Learned estimates of DFT results for possibly hypothetical materials (not first-principles results):

Calculations on a-Zn$_{24.1}$W$_{7.4}$Hf$_{7.4}$O$_{61.1}$ with ML-r2SCAN meta-GGA (remark: a learned potential made the glass) yield a static k value of 15.0.
Calculations on the Ir$_{3}$Rh$_{2}$Sr (010) surface (space group Cmcm, #63) with ML-r2SCAN meta-GGA yield a surface formation energy of 1.63 J/m2.
Calculations on amorphous hafnium-germanium-sulfur (23 at.% Hf, 22 at.% Ge and 55 at.% S) with ML-r2SCAN+rVV10 (remark: a learned potential made the glass) yield a tensile modulus of 46.5 GPa.
Calculations on the CrRe$_{2}$W (211) surface (space group Fm$\bar{3}$m, #225) with ML-DFT (PBEsol) yield a surface formation energy of 3.49 J/m2.
Calculations on Br$_{2}$Cu$_{2}$P$_{8}$Se$_{3}$ (space group Pbcm, #57) with ML-r2SCAN meta-GGA yield an optical dielectric constant calculated with r2SCAN of 6.32.
Calculations on Rb3In3Po2Te4 (space group I4/mcm) with ML-r2SCAN meta-GGA yield a bulk elastic modulus of 16.8 GPa.
Calculations on 1L ZrNCl supported on Ir(111) with ML-r2SCAN+rVV10 yield a work of separation without relaxation of 0.38 J/m2.
With ML-HSE06 with spin–orbit coupling, we obtain for the junction between GeSn (Sn fraction 0.125) and SiGe (Ge fraction 0.4375), (110) orientation, at the in-plane lattice constant of GaAs (remark: this method failed a lab check) a VBM of Ge$_{0.875}$Sn$_{0.125}$ relative to Si$_{0.5625}$Ge$_{0.4375}$ of 0.62 eV.
Calculations on Na$_{2}$HgO$_{2}$(001) with a Tm(0001) overlayer with ML-r2SCAN+rVV10 with HSE06 band edges (remark: this method failed a lab check; 4f levels left out) yield a φ$_{Bn}$ of 0.99 eV.
Calculations on amorphous As28Ga12S43Se17 with an ML model of a learned potential yield a density (d) of 3.53 g/cm3.
With ML-r2SCAN meta-GGA, we obtain for the N$_{4}$Ti$_{4}$U (112) surface (space group I4/mmm, #139) an E$_{vac}$ − E$_{F}$ of 2.93 eV.
Calculations on Pd2As on AlSb(001) with ML-r2SCAN meta-GGA yield an interfacial energy per unit area (γ$_{int}$) of -0.13 J/m2.
With ML-r2SCAN+rVV10, we obtain for the BiGa$_{2}$S$_{4}$ (210) surface (space group P4/nnc, #126) a surface formation energy of 0.50 J/m2.
With ML-r2SCAN meta-GGA, we obtain for AgAu$_{3}$Mg$_{6}$Sr$_{2}$Zn$_{7}$ (space group Pmmn, #59) an ω$_{p}$ of 4.85 eV.
With ML-HSE06 hybrid DFT, we obtain for Na$_{2}$O$_{3}$Se$_{2}$Si$_{2}$ (space group P$\bar{4}$3m, #215) a predicted E$_{g}$ of 4.21 eV.
With ML-r2SCAN+rVV10, we obtain for amorphous germanium-arsenic-antimony (45 at.% Ge, 23 at.% As and 32 at.% Sb) (remark: a learned potential made the glass) a ΔE$_{f}$ of 0.14 eV per atom.